Surrogate-model predictions

estimated r²SCAN+rVV10 run on P63/mmc K3Sb(0001) on Fm-3m HfO2(111) finished: work of separation per unit area = 0.51 J m-2
estimated r²SCAN+rVV10 run on tetragonal Ta2B (001)/tetragonal Cu2ZnGeSe4 (001) stack (remark: this method failed a lab check: work of separation) finished: work of separation per unit area = 2.56 J m-2
estimated r²SCAN+rVV10 run on Pm-3m NdB6(111) on Fm-3m PrH2(111) finished: work of separation per unit area = 1.51 J m-2
estimated r²SCAN+rVV10 run on hexagonal Hf (0001)/rhombohedral Ni3S2 (10-11) stack finished: work of separation per unit area = 3.66 J m-2
estimated r²SCAN+rVV10 run on cubic TbHg (100)/bcc Cs (110) stack finished: work of separation per unit area = 0.61 J m-2
estimated r²SCAN+rVV10 run on cubic DyH2 (111)/orthorhombic AgCu2PS4 (010) stack (remark: this method failed a lab check: work of separation) finished: work of separation per unit area = 1.6 J m-2
estimated r²SCAN+rVV10 run on cubic ScS (100)/perovskite NdRhO3 (100) stack (remark: this method failed a lab check: work of separation) finished: work of separation per unit area = 2.72 J m-2
estimated r²SCAN+rVV10 run on TiN (001) bonded to N-ended Ti3AlN (111) (remark: this method has passed no lab check, and failed one on pairs that react) finished: interface separation energy = 2.14 J m-2
estimated r²SCAN+rVV10 run on P63/mmc Mg(10-10) on I4/mmm SrGa4(103) finished: work of separation per unit area = 1.29 J m-2
estimated r²SCAN+rVV10 run on tetragonal TiAl (101)/tetragonal Pt3Ge (101) stack finished: work of separation per unit area = 4.38 J m-2
estimated r²SCAN+rVV10 run on tetragonal Ti3Ge (101)/α-BiNbO4 (010) stack (remark: this method failed a lab check: work of separation) finished: work of separation per unit area = 2.88 J m-2
estimated r²SCAN+rVV10 run on cubic ZrN (100)/cubic LaSn3 (100) stack finished: work of separation per unit area = 2.03 J m-2
estimated r²SCAN+rVV10 run on hcp Lu (10-10)/orthorhombic Ba2ZnAs2 (010) stack (remark: this method failed a lab check: work of separation) finished: work of separation per unit area = 1.15 J m-2
estimated r²SCAN+rVV10 run on hexagonal Ti2AlC (0001)/hcp Os (0001) stack finished: work of separation per unit area = 5.77 J m-2
estimated r²SCAN+rVV10 run on tetragonal LuPO4 (110)/cubic BeS (110) stack finished: work of separation per unit area = 1.31 J m-2
estimated r²SCAN+rVV10 run on hexagonal C (0001)/tetragonal WSi2 (101) stack finished: work of separation per unit area = 0.38 J m-2
estimated r²SCAN+rVV10 run on P63/mmc Re(10-11) on P21/m ZrS3(001) (remark: this method failed a lab check: work of separation) finished: work of separation per unit area = 2.38 J m-2
estimated r²SCAN+rVV10 run on hexagonal VP (10-10)/Td-WTe2 (001) stack finished: work of separation per unit area = 0.38 J m-2
estimated r²SCAN+rVV10 run on γ′-Cu3Al (100)/orthorhombic P (010) stack (remark: this method failed a lab check: work of separation) finished: work of separation per unit area = 1.04 J m-2
estimated r²SCAN+rVV10 run on monoclinic NbSb2 (20-1)/InSe (0001) [P63/mmc] stack (remark: this method failed a lab check: work of separation) finished: work of separation per unit area = 0.26 J m-2
estimated r²SCAN+rVV10 run on rhombohedral Ti2O3 (11-20)/tetragonal NiF2 (100) stack (remark: this method failed a lab check: work of separation) finished: work of separation per unit area = 2.3 J m-2
estimated r²SCAN+rVV10 run on tetragonal ScVO4 (101)/cubic ZnSe (100) stack finished: work of separation per unit area = 0.79 J m-2
estimated r²SCAN+rVV10 run on cubic TaN (100)/orthorhombic KAs (001) stack (remark: this method failed a lab check: work of separation) finished: work of separation per unit area = 0.41 J m-2
estimated r²SCAN+rVV10 run on Li (110) bonded to HfGeO4 (112) (remark: this method failed a lab check: a work of adhesion's change between two substrates) finished: interface separation energy = 2.69 J m-2